Estimates, from a fitted model

compound | ML-estimated nanoindentation hardness [GPa]
MnSb2O5, 6.1
Al0.96Zn0.04, 1.57
Ga1 Ir4 S8, 9.4
Dy5 Fe4 Mg5 Si6 Tl12, 3.06
Ba1 Cr1 Ir1 Ni1, 3.61
Si1 Y3, 2.90
CuSiAgHgS4, 2.18
Ni1 Rh3 Si2, 8.7
HoPtGa5, 3.68
C3 N1, 16.1
Ag1 Se3 Sm1 Sr1, 1.74
Ge1 Nb1 S1, 5.2
W0.9Mo0.1N0.94, 22.0
Gd2.98Nd0.02Sc1.994Cr0.006Ga3O12, 11.7
Zn2Cr4RuSe10, 3.77
cubic ScRh3B0.1C0.9 [Pm-3m, cubic], 5.0
Au0.141Pd0.009Cu0.15Te0.7, 1.57
Ca1 Cu1 Pr1 S3, 2.93
Ti6.99Ge0.01O13, 9.2
Al2 Mg3 O18 Si6, 11.8
Gd1 O4, 3.93
Li0.98Ca0.02Sn4Co, 3.21
Ge2 Te3, 1.09
Al1 Cu2 V1, 3.87